Machine-learned estimates follow: all values approximate what the named method would give, and none is a calculation or measurement. Some random noise has been added.

The ML-predicted r2SCAN best-site segregation energy (interface minus semiconductor interior) for Cr at an interstitial site at the boundary between SiGe(110) and a film of ScSi (remark: an idealized interface) is -2.0 eV.
According to ML-predicted r2SCAN, the energy of segregation (dopant at the optimal interface site minus dopant in the semiconductor) for the Ti/SiGe(110) interface with Ta at an interstitial site (remark: an idealized interface) equals -4.3 eV.
The short answer is that the ML-predicted r2SCAN dopant segregation energy (positive if the dopant prefers the semiconductor interior to every interface site) for Cl at an interstitial site at the buried interface of amorphous Ho0.7Si0.3O1.41N0.16-covered Ge(001) (remark: an idealized interface; a learned potential made the glass) is -2.48 eV.
ML-predicted r2SCAN puts the interface segregation energy for Al occupying one Si site at the SiGe(001) face beneath a layer of Y3Si5 (remark: an idealized interface) at -1.34 eV.
ML-predicted r2SCAN puts the segregation energy per atom (most stable interface position minus a position inside the semiconductor) for Sn on the Si sublattice at the interface that SiGe(110) forms with Ru (hcp) (remark: an idealized interface) at 0.14 eV.
The dopant segregation energy obtained with ML-predicted r2SCAN for an interface between Ta2C (relaxed from COD 8101059) and Si(001) containing a substitutional Zn atom (remark: an idealized interface) is -1.88 eV.
Going by ML-predicted r2SCAN, the minimum segregation energy (interface minus semiconductor interior, at the most favourable site) for the O_i defect at the PdIn/SiGe(001) interface (remark: an idealized interface) should be -0.96 eV.
For the interfacial segregation energy (energy at the preferred interface site, taking the semiconductor interior as zero) for an interstitial Fe atom at the interface of Si(001) with an overlayer of ZrMo2 (remark: an idealized interface), the ML-predicted r2SCAN value is about -1.9 eV.
The ML-predicted r2SCAN number for the segregation energy (energy change on moving the dopant from inside the semiconductor to its most stable interface site) of the Zn_Si substitutional defect located at the Si(001)/VN (rock salt) boundary (remark: an idealized interface) is about -1.1 eV.
In this work, the segregation energy per dopant atom for one S atom in an interstitial position at the Mo3Ge (A15)/SiGe(110) interface (remark: an idealized interface) at the ML-predicted r2SCAN level is -2.37 eV.
Applied to one In atom in place of a host Si atom located at the SiGe(001)/NbRh3 (relaxed from COD 1539040) boundary (remark: an idealized interface), ML-predicted r2SCAN gives the segregation energy (negative when the best interface site is more stable than a site inside the semiconductor) as -0.9 eV.
At the ML-predicted r2SCAN level, the interface segregation energy (lowest-energy interface site minus semiconductor bulk site) for the Mg-on-Si substitution where LaSn3 meets Si(110) (remark: an idealized interface) is -3.5 eV.
